The following values are all machine-learning estimates of the named functional's results, rather than calculations or measurements. Some random noise has been added.

This section concerns a single Cl interstitial attached to a vacancy decorated with two As on adjacent substitutional sites in diamond cubic Si (Fd-3m), whose interstitial trapping energy (energy before capture minus energy after, neutral charge states throughout) in ML-predicted HSE06 is 3.6 eV.
Our ML-predicted HSE06 estimate of the E_bind (neutral pair from neutral constituents, energy cost of separating the pair) for H on O's site next to interstitial W in theta-Al2O3 (C2/m) is 2.1 eV.
According to ML-predicted HSE06, the pair binding energy (neutral defects, energy cost of separating the pair) for the copper-zinc pair (Cu_{i}–Zn_{i}) in hafnon (HfSiO4) equals -0.2 eV.
Going by ML-predicted HSE06, the overall cluster binding energy (all species neutral, positive when more stable than the fully separated parts) for a dopant-vacancy complex of composition Si3ZnV in diamond-cubic Ge (Fd-3m) should be about 1.43 eV.
What does ML-predicted r2SCAN+rVV10 give for the relaxed separation energy per unit area of Mo(110)/SrO-ended SrTiO3(001) (cubic perovskite structure) with Mg at a dose of 1.3e15 cm^-2 between film and substrate (remark: this method failed a lab check: a work of adhesion's change between two substrates)? 0.84 J/m².
The short answer is that the ML-predicted HSE06 binding energy Eb (neutral defects, positive means attraction) for the Co_i-Zr_i complex in rutile tin dioxide is -0.40 eV.
The ML-predicted HSE06 functional places the complex binding energy (energy cost of separating the pair) for neutral pair from neutral constituents for Li on Al's site next to interstitial Zn in rhombohedral LaAlO3 (R-3c) at about 6.4 eV.
The ML-predicted HSE06 data give the association energy (energy released on pairing) for neutral defects for a substitutional Sb atom adjacent to a substitutional Cr atom in Ge (germanium) as 1.2 eV.
Based on ML-predicted HSE06, the binding energy (positive if they attract) (between neutral defects) for the Cl_C-O_C associate in cubic diamond (carbon) is estimated at 6.39 eV.
In ML-predicted HSE06, the binding energy E_b for neutral pair from neutral constituents (isolated defects minus complex) associated with the H_Ge–Zr_Ge complex in zinc-blende SiGe (ordered arrangement of the alloy atoms) is about 2.4 eV.
The ML-predicted HSE06 Eb (neutral defects, positive if bound) for the aluminum-phosphorus pair (Al_Ge–P_O) in α-quartz GeO2 is about 2.0 eV.
For a system consisting of Cu on Ge(110) with a single In atom replacing Ge at the interface (remark: an idealized interface), the ML-predicted r2SCAN bulk-to-interface transfer energy (dopant energy at the best interface site minus that in the semiconductor) is -0.6 eV.
